Machine-learning estimates, not calculations

With ML-estimated HSE, we obtain for N on O's site next to interstitial Mn in HfO2 (Pca21) (remark: shallow levels aren't counted) a transition level (+4/+3) above Ev of 1.51 eV.